Approximate values from a learned model for materials that may not exist.

Formula & Symmetry & Functional & Modulus of rigidity (G) [GPa] \\
\hline
Ca3PtIn5 intermetallic & P-62m & ML-r2SCAN & 32.8 \\
La2AgAu3Al4 intermetallic & P-4m2 & ML-r2SCAN & 39.8 \\
Sr4AcTi4Ga2O14 & Cm & ML-r2SCAN & 79 \\
SmY4RuAuS4 & P21/m & ML-PBEsol & 43.6 \\
Sb2Te2Os2Pd & Fd-3m & ML-r2SCAN & 63 \\
Nb4MgRh5 intermetallic & P4/mmm & ML-r2SCAN & 77 \\
Rb16AgTe24Pd7Rh16 & P-6m2 & ML-r2SCAN+rVV10 & 19.5 \\
Cu5Sn3Sb3PdAu12 & C2/c & ML-r2SCAN & 23.2 \\